# Estimates from a network trained on simulations

We ran ML-HSE06 on AgMnHgSiSe4 (I-4) and found that its predicted band gap is 0.08 eV.

We ran ML-HSE06 on calcium pyroborate (P21/c) and found that its predicted band gap is 6.55 eV.

When KCaBr5 (potassium calcium bromide) (Pnma) is calculated with ML-HSEsol, the predicted band gap is 2.93 eV.

We ran ML-PBE0 on Sr16CuRh7O32 (strontium copper rhodium oxide) (P2/m) and found that its predicted band gap is 1.13 eV.

When Ca2Mg2TlGa2FeO12 (I4/m) is calculated with ML-HSE06, the predicted band gap is 1.09 eV.

When Cs2KAsO4 (P21/m) is calculated with ML-HSE06, the predicted band gap is 5.48 eV.

We ran an ML model of an optimally tuned hybrid with spin-orbit coupling on Mg3La4O9 (R-3) and found that its predicted band gap is 6.00 eV.

When C22H28F2O9 (C2) is calculated with ML-HSE06, the predicted band gap is 5.19 eV.

When YScO2I2 (Pmm2) is calculated with ML-HSE06, the predicted band gap is 3.62 eV.

When MnRuP8F24 (C2) is calculated with ML-HSE06+D3, the predicted band gap is 2.82 eV.

We ran ML-HSE06 on Cs4Rb2Si3P6 (Pbca) and found that its predicted band gap is 2.16 eV.

When Ba3Mg2As15 (barium magnesium arsenide) (P-1) is calculated with ML-HSE06, the predicted band gap is 0.25 eV.